According to ML-r2SCAN+rVV10, non-crystalline silicon boron oxynitride (Si$_{0.71}$B$_{0.29}$O$_{1.129}$N$_{0.484}$) (remark: a learned potential made the glass) has an energy of formation ΔE$_{f}$ of -2.2 eV/atom.

According to ML-r2SCAN+rVV10, non-crystalline gallium indium zinc oxide (Ga$_{0.88}$In$_{0.07}$Zn$_{0.05}$O$_{1.475}$) (remark: a learned potential made the glass) has an energy of formation ΔE$_{f}$ of -2.0 eV/atom.

At the ML-r2SCAN+rVV10 level, amorphous Al61W39 oxynitride with 14% N (remark: a learned potential made the glass) shows an energy of formation ΔE$_{f}$ of -2.5 eV/atom.

At the ML-r2SCAN+rVV10 level, amorphous Sn58Ga30B12 oxide (remark: a learned potential made the glass) shows an energy of formation ΔE$_{f}$ of -1.9 eV/atom.

According to ML-r2SCAN+rVV10, non-crystalline B$_{0.49}$Sn$_{0.28}$Ga$_{0.23}$O$_{x}$ (remark: a learned potential made the glass) has an energy of formation ΔE$_{f}$ of -2.1 eV/atom.

At the ML-r2SCAN+rVV10 level, non-crystalline Ti$_{0.55}$Ta$_{0.35}$La$_{0.1}$O$_{x}$ (remark: a learned potential made the glass) shows an energy of formation ΔE$_{f}$ of -3.3 eV/atom.

According to ML-DFT (r2SCAN), a-Fe$_{0.64}$Sn$_{0.19}$Nb$_{0.17}$ (remark: a learned potential made the glass) has an energy of formation ΔE$_{f}$ of 0.2 eV/atom.

At the ML-r2SCAN+rVV10 level, amorphous Si68Ca21Mg11 oxynitride with 10% N (remark: a learned potential made the glass) shows an energy of formation ΔE$_{f}$ of -2.9 eV/atom.